The following values are all machine-learning estimates of the named functional's results, rather than calculations or measurements. Some random noise has been added.

Turning to a pair of adjacent defects in SiGe, ordered as zinc blende (the real alloy is random) comprising Zr on the Ge sublattice and Ta at a site normally held by Ge, the ML-predicted HSE06 neutral-pair binding energy (positive when the pair is more stable than its separate neutral parts) amounts to 0.9 eV.
When a defect pair in silicon with a substitutional Mo atom next to Sc at a site normally held by Si is treated with ML-predicted HSE06, the binding energy (drop in energy from two distant neutral defects to one neutral pair) is about 2.3 eV.
For an extra W atom between lattice sites at the buried interface of Cu-covered Si(111) (remark: an idealized interface), the dopant segregation energy (positive if the dopant prefers the semiconductor interior to every interface site) expected from ML-predicted r2SCAN is -1.0 eV.
With ML-predicted HSE06, the pair binding strength (energy by which the neutral pair lies below its separate neutral constituents) for the first-neighbour pair formed by the Zn interstitial and one S atom in place of a host Ge atom in SiGe, ordered as zinc blende (the real alloy is random) is about 2.2 eV.
The ML-predicted HSE06 neutral-pair binding energy (positive when the pair is more stable than its separate neutral parts) for the 1NN complex of interstitial Ta with interstitial Pt in SiGe is 1.0 eV.
Based on ML-predicted r2SCAN+rVV10, the relaxed work of separation for the Sn(100)/Mo-ended CuAl2-type Mo2B(001) stack with 9.3 atoms/nm² of C between the layers (remark: this method has passed no lab check, and failed one on pairs that react) is estimated at about 1.0 J/m².
The ML-predicted r2SCAN+rVV10 data give the relaxed separation work for Al3Sc(111) on TiSi2(111) (C49 structure) with an amount of O equivalent to 0.19 ML where the two meet (remark: this method has passed no lab check, and failed one on pairs that react) as 1.7 J/m².
Question: For the Rh(111)/orthorhombic perovskite-type SrHfO3(001) stack with a sheet density of 9.6e14 Al atoms per cm² between the layers (remark: this method failed a lab check: a work of adhesion's change between two substrates), what is the relaxed work of separation (impurity left on the energetically preferred surface) in ML-predicted r2SCAN+rVV10? Answer: 2.1 J/m2.
For reference, the ML-predicted r2SCAN+rVV10 work of separation (relaxed, with the impurity staying on whichever surface gives the lower energy) for the Cu(111)/Fe2P-type Pd2Si(0001) stack with F at 0.57 monolayer coverage between the layers (remark: this method has passed no lab check, and failed one on pairs that react) is 0.8 J/m2.
Q: What is the ML-predicted r2SCAN dopant segregation energy for an extra Na atom between lattice sites at the interface of Si(001) with an overlayer of amorphous Ho2Si2O7 (remark: an idealized interface; a learned potential made the glass)? A: about -4.2 eV.
If you need the neutral binding energy (referenced to the two isolated neutral defects, positive if pairing is favoured) for the Hf interstitial adjacent to an extra Ti atom between lattice sites in AlAs (F-43m), ML-predicted HSE06 gives 0.94 eV.
For 3C-SiC with Pd substituting for Si sitting right next to the Mn_i defect (remark: all defects neutral), the defect-pair binding energy expected from ML-predicted HSE06 is 3.2 eV.
The ML-predicted r2SCAN functional places the film-substrate work of separation (including relaxation, with the impurity remaining on the surface where it is more stable) for the Cr(110)/rhombohedral oxyfluoride-type YOF(0001) stack with B at an areal density of 9.1 nm^-2 between the layers (remark: not checked against measurements) at 0.2 J/m².
